FeO6RuSr (No. 149) | ML-r²SCAN+U | estimated least direct gap slope with log volume: 0.2 eV
LiLuMo2O8 (No. 82) | ML-r2SCAN meta-GGA | estimated least direct gap slope with log volume: 0.3 eV
Ca3Mg2P4Te2 (No. 164) | ML-r2SCAN meta-GGA | estimated least direct gap slope with log volume: 0.0 eV
Li3ScSb2F16 (P4/n) | ML-r2SCAN meta-GGA | estimated least direct gap slope with log volume: -1.6 eV
CaO6PSb (No. 163) | ML-r2SCAN meta-GGA | estimated least direct gap slope with log volume: -5.3 eV
CaSnGe2O6 (C2/c) | ML-r²SCAN+U | estimated least direct gap slope with log volume: 2.2 eV
SbGeSe3 (R-3) | ML-r²SCAN+rVV10 | estimated least direct gap slope with log volume: 3.0 eV
Cr3HfO16P4 (No. 6) | ML-r²SCAN+U | estimated least direct gap slope with log volume: 0.0 eV
GaGe6O18Sc2 (No. 5) | ML-r²SCAN+U | estimated least direct gap slope with log volume: -0.4 eV
As4Ba2Sn3 (No. 14) | ML-r²SCAN+rVV10 | estimated least direct gap slope with log volume: 0.9 eV
Al2AuCsI8 (No. 157) | ML-r²SCAN+rVV10 | estimated least direct gap slope with log volume: 0.8 eV
BaCdS8Te2 (No. 33) | ML-r²SCAN+rVV10 | estimated least direct gap slope with log volume: 2.0 eV
BiIMnTe2 (No. 12) | ML-r²SCAN+rVV10 | estimated least direct gap slope with log volume: -0.1 eV
C10H9RbF3N3O3S (P-1) | ML-r²SCAN+rVV10 | estimated least direct gap slope with log volume: 0.6 eV
Ac10Se19 (P42/n) | ML-r2SCAN meta-GGA | estimated least direct gap slope with log volume: 2.1 eV
H14N6O6 (No. 4) | ML-r²SCAN+rVV10 | estimated least direct gap slope with log volume: -0.2 eV
Tl2CoF6 (P21/c) | ML-r²SCAN+U | estimated least direct gap slope with log volume: 2.5 eV
Cl2Ge (No. 166) | ML-r²SCAN+rVV10 | estimated least direct gap slope with log volume: 1.1 eV
As2O7Pb (No. 4) | ML-r²SCAN+U | estimated least direct gap slope with log volume: -3.9 eV
BeN6 (No. 14) | ML-r²SCAN+rVV10 | estimated least direct gap slope with log volume: 0.7 eV
ClH4Hg2IN2 (No. 14) | ML-r²SCAN+rVV10 | estimated least direct gap slope with log volume: -0.9 eV
CaMn2O2(OH)4 (C2/c) | ML-r2SCAN meta-GGA | estimated least direct gap slope with log volume: 1.4 eV
As4Be8Ge7P12Si (No. 1) | ML-r2SCAN meta-GGA | estimated least direct gap slope with log volume: 1.6 eV
In2O12S2Sr5 (No. 6) | ML-r2SCAN meta-GGA | estimated least direct gap slope with log volume: -3.0 eV